Surrogate-model predictions for known or invented materials.

Er$_{2}$TiPt$_{3}$ (Immm) / ML-r²SCAN / reflectance (633 nm) 53.1 %
rutile cobalt dioxide / ML-r²SCAN / vibrational free energy (200 K) 80.6 meV/atom